The ML-estimated Young's modulus of Ti₀.₈₆V₀.₁₄C, for what it's worth, is 518 gigapascals.